Estimates for ideal, clean interfaces

Calculations on orthorhombic PtSi(101) on orthorhombic YSi(001) with ML-predicted r²SCAN+rVV10 yield an interface separation energy of 2.24 J/m².
Calculations on cubic TiIr₃(100) on tetragonal Ba₂ZrO₄(001) with ML-predicted r²SCAN+rVV10 (remark: this method failed a lab check: work of separation) yield an interface separation energy of 1.09 J/m².
With ML-predicted r²SCAN+rVV10, we obtain for monoclinic ZrSe₃(001) on rhombohedral GeSb₂Te₄(0001) an interface separation energy of 0.31 J/m².
Calculations on P-1 In4Sn3O12(001) on C2/c Y2SiO5(11-1) with ML-predicted r²SCAN+rVV10 yield an interface separation energy of 1.88 J/m².
Calculations on orthorhombic NiSi(011) on CsCl-type TmTl(100) with ML-predicted r²SCAN+rVV10 yield an interface separation energy of 3.44 J/m².
Calculations on a Ga(010)/PtSi(011) stack with ML-predicted r²SCAN+rVV10 (remark: this method has passed no lab check, and failed one on pairs that react) yield a work of interfacial separation per unit area of 2.09 J/m².
Calculations on rhombohedral Ga₂O₃(101̄1) on hexagonal MgTe(101̄0) with ML-predicted r²SCAN+rVV10 yield an interface separation energy of 1.27 J/m².
Calculations on HfO₂(001) (Pbca) on pyroxene-type BiGaO₃(100) with ML-predicted r²SCAN+rVV10 yield an interface separation energy of 1.78 J/m².
With ML-predicted r²SCAN+rVV10, we obtain for half-Heusler YPtSb(100) on tetragonal CsN₃(101) an interface separation energy of 0.82 J/m².
With ML-predicted r²SCAN+rVV10, we obtain for orthorhombic YCuS₂(100) on rhombohedral Ca₂AsI(101̄4) an interface separation energy of 0.49 J/m².
Calculations on cubic LuPd(110) on hexagonal Ti(0001) with ML-predicted r²SCAN+rVV10 yield an interface separation energy of 3.18 J/m².
With ML-predicted r²SCAN+rVV10, we obtain for orthorhombic W₂C(010) on monoclinic Pb₂O₃(101̄) (remark: this method failed a lab check: work of separation) an interface separation energy of 4.22 J/m².